However they are worded, all statements below give machine-learned estimates of the named method's results, not calculations or measurements. Some random noise has been added.

Method: ML-predicted r2SCAN+rVV10; property: relaxed work of separation (cost per unit area of detaching the film, with the impurity on the more favourable face); structure: an overlayer of Pb(001) on Si-ended Mo3Si(110) (A15 structure) with a sheet density of 1.3e15 Cl atoms per cm² at the buried interface (remark: this method has passed no lab check, and failed one on pairs that react); value: 1.3 J/m2.
Evaluating the segregation energy for an interface between Ba and Si(001) containing substitutional P on the Si site (remark: an idealized interface) with ML-predicted r2SCAN gives -0.8 eV.
Estimated dopant segregation energy for an extra C atom between lattice sites at the Si(111) face beneath a layer of Ti3Pt5 (relaxed from COD 1522192) (remark: an idealized interface) (ML-predicted r2SCAN): about -1.8 eV.
In the ML-predicted r2SCAN description of the Fe interstitial at the SiGe(110) face beneath a layer of Ca (remark: an idealized interface), the bulk-to-interface segregation energy is about -1.16 eV.
The ML-predicted r2SCAN value of the dopant segregation energy for the Hf_i defect at an interface site in the VGe2/Si(001) stack (remark: an idealized interface) is -2.61 eV.
The entry for C at an interstitial site in the interfacial region of RhSi/Si(110) (remark: an idealized interface) records the ML-predicted r2SCAN segregation energy (negative when the best interface site is more stable than a site inside the semiconductor) as -2.9 eV.
Within ML-predicted r2SCAN, the interface segregation energy (referenced to the dopant inside the semiconductor, negative if the best interface site attracts it) for a single Nb interstitial at an interface site in the TaV2/Si(110) stack (remark: an idealized interface) comes to about -3.1 eV.
The ML-predicted HSE06 value of the defect-pair binding energy (all species neutral, positive for attraction) for the product of one Au atom in an interstitial position falling into an empty Ge lattice site in SiGe is 3.61 eV.
In the case of an interstitial W atom at an interface site in the VPt3/SiGe(001) stack (remark: an idealized interface), the dopant segregation energy (best interface site relative to the semiconductor interior, negative if the interface is preferred) from ML-predicted r2SCAN is about -2.9 eV.
The ML-predicted HSE06 number for the binding energy (energy released when two neutral defects form a neutral pair) of the Cl-on-O substitution adjacent to Mg at a site normally held by Si in orthorhombic Si2N2O is about 5.67 eV.
